Zn5(BO3)3Cl [P-421m] was studied in ML-r²SCAN (remark: without LO-TO splitting), where its highest optical phonon frequency at Γ equals 1315 cm^-1. Within ML-r²SCAN, crystalline MoTiN2 deposited on HfO2 (remark: a learned potential made the glass; this method failed a lab check) is found to have an effective work function of 3.83 eV. the hexagonal Na3Ag3CdCl8(10-12) surface [P63/mmc] was studied in ML-r²SCAN, where its surface formation energy equals 0.26 J m⁻². Within ML-r²SCAN, VW on amorphous HfO2 (remark: a learned potential made the glass; this method failed a lab check) is found to have an effective work function of 3.81 eV. Within ML-r²SCAN, Tc3Ru deposited on ZrO2 (remark: a learned potential made the glass; this method failed a lab check) is found to have an effective work function of 4.28 eV. An As_{S} center in orthorhombic PbLu2S4 [Pnma] was studied in ML-r²SCAN+rVV10 with HSE06 band edges (remark: further charges may be stable), where its (−/0) level relative to the valence band maximum equals 0.68 eV. monoclinic LiAlCl4 [P21/c] was studied in ML-r²SCAN (remark: without LO-TO splitting), where its highest optical phonon frequency at Γ equals 544 cm^-1. orthorhombic Ti6Mn5Fe [Immm] was studied in ML-r²SCAN, where its free-carrier plasma frequency equals 4.44 eV. Within ML-r²SCAN, tetragonal PbTa2O6 [P4/mmm] is found to have a modulus of rigidity of 88 GPa. Within ML-r²SCAN, rhombohedral Bi2ScInO6 [R3] is found to have a hole effective mass mh* of 3.9 m0. Within ML-r²SCAN+rVV10, orthorhombic Y20Te6As5S9 [Imm2] is found to have a free-carrier plasma frequency of 2.99 eV. Within ML-HSE06, rhombohedral Cs3Tb2(BO3)3 [R-3c] is found to have a high-frequency relative permittivity of 2.95.